Estimates, from a fitted model

# ML-estimated energy gap [electron volts]; ML-estimated bulk modulus [gigapascals]; ML-estimated volume per atom [Å³]
ZnFe₀.₆₄Cr₀.₃₆O₂: 2.2 155 10.89
Yb₀.₅₂Ta₀.₄₈S₂: 1.7 57 21.6
Ge₀.₉₈Ag₀.₀₂: 0.70 67 22.6
Na₇NbAs₄: 1.3 26.5 25.2
Bi7F11Se5: 1.8 51 19.04
Fe₁.₀₃Te₀.₄Se₀.₆: 0.61 34.3 20.0
Na₁.₆Cs₀.₄Hg₃Se₄: 1.6 27.7 27.4
In2(ZrN2)3 (R-3c): 2.0 185 12.97
Ga2HfLi6S8: 3.1 42.4 19.05
KGd₂ScS₂O₉: 5.2 74 14.05
NdLuSe₂.₂₅Te₀.₇₅: 1.3 58 27.9
Mg₂Ga₂Hg₃Te₈: 1.1 33.0 31.9
Rb₂Ge₃Cl₈: 4.0 11.7 29.9
NaPrS₃: 2.3 39.5 23.7
MgPr₂O₄ (#227): 4.7 136 13.56
CuAl0.36Ga0.64Te2: 1.5 52 27.0
LaBiSSe₀.₆Te₀.₄O: 0.45 59 24.2
LaMnAs₀.₃V₀.₇O (#129): 0.42 97 16.69
Zr₀.₁Ti₀.₉S₃: 1.1 47.4 18.55
TiAg4Se4: 1.3 40.4 23.6
Cs7Cd2Co2Cl15: 3.6 19.0 30.9
Ga1.6Sb0.4Te0.3: 0.60 47.7 24.2
Gd₁.₉₇Eu₀.₀₃O₂S: 4.6 115 17.18
CsNdCdSe₃: 2.5 24.1 32.2